Estimates, from a fitted model

# ML-estimated enthalpy of formation ΔH_f [eV per atom]; ML-estimated hardness [GPa]
Sm3Mn2GaO10 -2.96 11
Ti0.3Co0.7C0.98 -0.20 16
Fe2Zn3O6 -1.76 6.7
KCaN -0.49 2.7
Cr3Eu3Rb2Se13 -1.19 2.1
AsFO -1.73 1.6
La0.96Pr0.04Ir3 -0.53 6.3
LiCr 0.16 0.9
AsF2 -1.85 1.5
GdNi0.8Co0.2O2.968 -2.52 9
LaNdO3 -3.74 6.0
LaGe4Pt9 -0.62 5.7
Sn4Cu3 -0.06 3.1
Rb2KEuCl6 -2.35 0.9
Mn3V -0.17 6.2
Mg12TiGa2Ge2O21 -2.85 10